Compound, Symmetry, Theory, Remark, Result
Sr2NiRh4As3, P-4m2, ML-r²SCAN, -, single-crystal elastic constant C11 182 GPa
Sn4Ni3InHf4Ge2, Immm, ML-r²SCAN, -, imaginary relative permittivity (2nk) at 633 nm 22
MgY2BaTeSe4, I4/mcm, ML-HSE06, -, estimated minimum vertical gap between the valence and conduction bands 1.7 eV
In5Au2Sc4, P2/m, ML-r²SCAN, -, imaginary relative permittivity (2nk) at 633 nm 18
CaRb6Br8, R-3, ML-r2SCAN+rVV10, -, VB1–VB2 splitting 0.00 eV
InNbTiZr4Ca, Pmmn, ML-r²SCAN, -, transverse wave speed c_T 2.4 km/s
Ba2Sr3La2YPt2, P4/mmm, ML-r²SCAN, -, ρ × λ (best axis) 31 ×10⁻¹⁶ Ω m²
BiInMg2Sb, P2_1/m, ML-r2SCAN+rVV10, -, visible light transmittance of a 10 nm film 22 %
W(110) on BiOCl(001) (matlockite structure), -, ML-r2SCAN+rVV10, -, interfacial separation 2.3 Å
V2OH8, P2/c, ML-r2SCAN+rVV10 shifted to the HSE06 gap, -, "E_onset (direct absorption, α = 1/μm) 2.2 eV"
NiY2Ge3, Pmm2, ML-r²SCAN, -, minimum unscreened plasma frequency 3.0 eV
MgSbO2Br, P2_1/m, ML-r2SCAN+rVV10, -, hole density-of-states effective mass 2.2 mₑ
InTi2La, P4/mmm, ML-r²SCAN, -, ε_2^inter(1 eV) 44
GaAuV2, P4/mmm, ML-r²SCAN, -, E_coh 4.2 eV/atom
glassy TiN (atomic ratio Ti:N = 10:90), -, ML-r²SCAN, a learned potential made the glass, average CN 5
Pd2AgSbP, I4/mmm, ML-r²SCAN, -, binding energy per atom relative to free atoms (SOC included) 3.6 eV/atom